According to ML-DFT-r2SCAN, CuPt on amorphous ZrO2 with 4.5 O/nm² between them (remark: a learned potential made the glass; this method failed a lab check) has an EWF of 5.63 eV. At the ML-DFT-r2SCAN level, Hg₂Ta₂ZrCaSe₆ in R-3m shows a bulk elastic modulus of 35.5 GPa. At the ML-DFT-r2SCAN level, the (201) face of Ac-Ni-Al compound AcNiAl in P2₁3 shows an E_vac − E_F of 3.29 eV. According to ML-DFT-r2SCAN, the (20-3) face of AcAg₈In₇O₁₆ (actinium silver indium oxide) in C2/m has an ionization potential (IP) of 5.31 eV. According to ML-DFT-HSE06, La₂MnNbO₆ (lanthanum manganese niobium oxide) in P2₁/c has a high-frequency dielectric constant ε_∞ of 5.18. At the ML-DFT-r2SCAN level, strontium tantalum oxynitride in Cc shows a predicted band-gap energy of 1.64 eV. According to ML-DFT-r2SCAN, amorphous La51Se43Ta6 oxide (remark: a learned potential made the glass) has a formation energy of -2.64 eV atom⁻¹. At the ML-r²SCAN+rVV10 with HSE06 band edges level, As₂Se₃(010) [P2₁/c] with a ScSe(100) [Fm-3m] overlayer (remark: this method failed a lab check) shows a Schottky barrier height for electrons of 0.82 eV. At the ML-DFT-HSE06 level, a Cl substitutional on O in Pb₅Ti₅O₁₄ (lead titanium oxide) in P1 (remark: further charges may be stable) shows a (0/+) level relative to the valence band maximum of 0.75 eV. At the ML-r²SCAN+rVV10 level, rubidium hexafluorotitanate in Fm-3m shows an average electron effective mass of 33 m_e. At the ML-DFT-r2SCAN level, CeHf₆N₉ (cerium hafnium nitride) in R-3 shows an elastic shear modulus of 85 GPa. At the ML-DFT-r2SCAN level, amorphous Ba33Al23Si23Hf21 oxide (remark: a learned potential made the glass) shows a static k value of 11.1. According to ML-DFT-HSE06, AlIn₃Sm₄Sr₄O₁₆ in P4mm (remark: 4f levels left out) has a predicted band-gap energy of 3.21 eV. According to ML-r²SCAN+U, a neutral O monovacancy in Co₇GaAs₈O₃₂ in Cmcm (μ_O at the O-rich limit) has an energy of formation of 1.83 eV. At the ML-r²SCAN+rVV10 level, amorphous Zr69Y31 oxynitride with 36% N (remark: a learned potential made the glass) shows a tensile modulus of 133 GPa. According to ML-HSE06+D3, TlAl₂GdNa₂Se₅ in R-3m has a formation energy per atom of -1.26 eV atom⁻¹. According to ML-r²SCAN+rVV10, amorphous Al₀.₆Ti₀.₃₁Si₀.₀₉O₁.₇ (remark: a learned potential made the glass) has a tensile modulus of 138 GPa. At the ML-DFT-HSE06 level, Be12Ge10Sb3As2 in R-3m shows a predicted band-gap energy of 0.00 eV. At the ML-r²SCAN+U level, the (0001) face of CoSnGa₂O₆ in R-3 shows a surface energy per unit area of 1.00 J/m². At the ML-r²SCAN+rVV10 level, K₃InTe₃ (potassium indium telluride) in C2/m shows an average electron effective mass of 0.46 m_e. According to ML-DFT-r2SCAN, the Rb-Cd-Ga compound Rb₂Cd₃Ga in Pmma has an elastic shear modulus of 10.2 GPa. At the ML-r²SCAN with hybrid band edges level, amorphous Dy0.8Ca0.2O1.4 on GaN (remark: a learned potential made the glass; this method failed a lab check; 4f levels left out) shows a conduction band discontinuity (barrier for electrons) of 1.27 eV. At the ML-DFT-r2SCAN level, Cu₂InAlO₄ (copper indium aluminum oxide) in P-1 shows an ε(0) of 9.5. According to ML-DFT-PBEsol, Be₂Nb₃VB₂ (beryllium niobium vanadium boride) in P-3m1 has a predicted band-gap energy of 0.00 eV.